Estimates, from a fitted model

The ML-estimated elastic stiffness constant C12 of S5SiB2 (I4/mcm), for what it's worth, is 15 GPa.